Surrogate-model predictions for real and hypothetical materials (not calculations):

Crystal  Symmetry  Functional  Remark  Result
cubic La₂O₃(110)/tetragonal Cu₂ZnSnSe₄(100)  -  ML-r2SCAN+rVV10  this method failed a lab check  interfacial work of separation 0.7 J m-2
CsGaTeS  C2/c  ML-r2SCAN+rVV10  -  static relative permittivity 8